# A fitted model's guesses for known or invented materials

| crystal | space group | theory | result |
|---|---|---|---|
| cubic Ge₃Ru₄V | Im-3m | ML-r2SCAN+rVV10 | modulus of elasticity in shear 96 GPa |
| orthorhombic Ba₄FePd₄ScZn₁₀ | Imm2 | ML-r2SCAN meta-GGA | compression modulus 51.4 GPa |